Task: estimate the ML-HSE06 result for the As₂Ge(101̄) surface (space group C2, No. 5) (from the bulk band edges).
Answer: valence band maximum below the vacuum level 5.29 eV

Q: What does ML-r2SCAN+rVV10 give for Na(110)/ZrSi(210) (remark: this method failed a lab check)?
A: The interface separation energy is 1.05 J/m^2.

Task: estimate the ML-HSE06 result for a substitutional nitrogen impurity at the oxygen site in RbOH·H₂O (space group Cmc2₁, No. 36) (remark: further charges may be stable).
Answer: (0/-1) thermodynamic transition level above the valence band edge 2.26 eV

Q: What does ML-r2SCAN+rVV10 give for S₃Sr₄Te (space group Pm, No. 6) (at 300 K)?
A: The lattice thermal conductivity κ_pure of isotopically pure material is 3.03 W/mK.

Task: estimate the ML-r2SCAN with HSE06 band edges result for β-Ga₂O₃(100) covered by Zr₅Si₃ (remark: this method failed a lab check).
Answer: electron barrier height 0.14 eV

Q: What does ML-r²SCAN give for melt-quenched amorphous Al-Si-Sr-O (cation ratio Al:Si:Sr = 42:35:23) (remark: a learned potential made the glass)?
A: The predicted Eg (with band tails) is 4.29 eV.

Task: estimate the ML-r2SCAN+rVV10 result for Fm3̄m Pt(111)/P4/nmm CaHBr(001), lattice match 2 (remark: this method failed a lab check).
Answer: work of separation per unit area 0.46 J/m^2

Task: estimate the ML-r2SCAN+rVV10 with HSE06 band edges result for Cu₃Au(111)/NaCl(110).
Answer: electron barrier height 2.94 eV